About these data: all values are estimated by a machine-learned model of the named method and are neither calculated nor measured. Some random noise has been added.

The surrogate r2SCAN functional places the energy of segregation (dopant at the optimal interface site minus dopant in the semiconductor) for one Cr atom in an interstitial position at the interface that Si(100) forms with TaYO4 (remark: an idealized interface; a learned potential made the glass) at about 0.03 eV.
Using surrogate r2SCAN, we find that the interfacial dopant segregation energy for the Na interstitial at the boundary between Si(110) and a film of Pt7Cu (remark: an idealized interface) is -2.2 eV.
The surrogate r2SCAN value of the best-site segregation energy for the F_i defect at the buried interface of Hf0.6Mg0.4O1.6-covered Si(100) (remark: an idealized interface; a learned potential made the glass) is -2.0 eV.
[surrogate r2SCAN] The bulk-to-interface segregation energy for the Co_i defect at the interface between Hf and SiGe(100) (remark: an idealized interface) is -2.36 eV.
For substitutional Bi on the Si site at the interface between Lu (hcp) and SiGe(110) (remark: an idealized interface), surrogate r2SCAN gives the segregation energy (dopant energy at the best interface site minus that inside the semiconductor) as -1.09 eV.
For W5Si3 on Si(111) with a single Sc interstitial at the interface (remark: an idealized interface), the bulk-to-interface segregation energy expected from surrogate r2SCAN is -2.3 eV.
The predicted interfacial segregation energy (energy at the preferred interface site, taking the semiconductor interior as zero) for the Rh2Sb/Si(110) interface with the Mn interstitial (remark: an idealized interface), using surrogate r2SCAN, is about -2.22 eV.
At the surrogate r2SCAN level, the interfacial segregation energy (energy at the preferred interface site, taking the semiconductor interior as zero) for Bi occupying one Si site located at the Si(111)/ErAu boundary (remark: an idealized interface) is about -1.49 eV.
Turning to an interstitial Cu atom at the ErS/Si(111) interface (remark: an idealized interface), the surrogate r2SCAN interfacial segregation energy (energy at the preferred interface site, taking the semiconductor interior as zero) amounts to about -1.77 eV.
We consider a substitutional Zn atom in the interfacial region of Hf3Si2/Si(100) (remark: an idealized interface), for which the surrogate r2SCAN interface segregation energy (referenced to the dopant inside the semiconductor, negative if the best interface site attracts it) is about -2.21 eV.
For Sn at a site normally held by Si at the interface between Hf0.9Si0.1O1.45N0.36 and SiGe(100) (remark: an idealized interface; a learned potential made the glass), the segregation energy (minimum dopant energy over interface sites minus its energy within the semiconductor) expected from surrogate r2SCAN is -0.5 eV.
The predicted segregation energy (best interface site versus semiconductor bulk, negative values favour pile-up) for Er5Si3 on Si(111) with substitutional Ga on the Si site at the interface (remark: an idealized interface), using surrogate r2SCAN, is -1.1 eV.
Density functional theory with surrogate r2SCAN puts the segregation energy for a single Ta interstitial at the interface of Si(111) with an overlayer of Os (remark: an idealized interface) at about -3.1 eV.
We consider one Au atom in an interstitial position in the interfacial region of Lu0.8Ti0.2O1.6/Si(100) (remark: an idealized interface; a learned potential made the glass), for which the surrogate r2SCAN dopant segregation energy is -1.3 eV.
In surrogate r2SCAN, the interfacial segregation energy associated with the Zn-on-Ge substitution at the interface of Ge(100) with an overlayer of Ti5Ge3 (remark: an idealized interface) is about -1.1 eV.
[surrogate r2SCAN] The dopant segregation energy (positive if the dopant prefers the semiconductor interior to every interface site) for the Ti/Ge(110) heterointerface hosting Na at an interstitial site (remark: an idealized interface) is about -1.2 eV.
Going by surrogate r2SCAN, the interfacial dopant segregation energy for an interstitial Ni atom at the interface between Mo (bcc) and Si(100) (remark: an idealized interface) should be about -1.51 eV.
